Estimated by a model fitted to DFT

cubic Nb3Pt(110) on cubic LaNi2(110) by surrogate r2SCAN+rVV10 => ideal work of separation 4.1 J/m^2
C2/m CoGe(001) on P63/mmc Ru(0001) by surrogate r2SCAN+rVV10 => ideal work of separation 3.7 J/m^2
rock-salt indium monotelluride (111) on tetragonal molybdenum disilicide (110) by surrogate r2SCAN+rVV10 => ideal work of separation 1.7 J/m^2
perovskite calcium stannate (001) on cubic aluminum phosphide (110) by surrogate r2SCAN+rVV10 => ideal work of separation 1.9 J/m^2
P4/nmm BaHI(001) on P63/mmc MoSe2(0001) by surrogate r2SCAN+rVV10 => ideal work of separation 0.2 J/m^2
P63/mmc Re(10-11) on I-42m Ag2ZnSnS4(103) by surrogate r2SCAN+rVV10 (remark: this method failed a lab check: work of separation) => ideal work of separation 3.3 J/m^2
Pnma Pt3Ge2(101) on P41212 TeO2(100) by surrogate r2SCAN+rVV10 (remark: this method failed a lab check: work of separation) => ideal work of separation 0.6 J/m^2
hexagonal Pm(0001) on β-Ba2TiO4(001) by surrogate r2SCAN+rVV10 (remark: this method failed a lab check: work of separation) => ideal work of separation 1.1 J/m^2